Q: What does ML-r²SCAN give for sodium magnesium molybdenum oxide (Na3Mg2MoO6) (space group Fddd, no. 70)?
A: The mean longitudinal polar phonon is 68.6 meV.

Q: What does ML-r²SCAN give for lithium bismuth sulfide (LiBiS2) (space group R-3m, no. 166)?
A: The mean longitudinal polar phonon is 32.9 meV.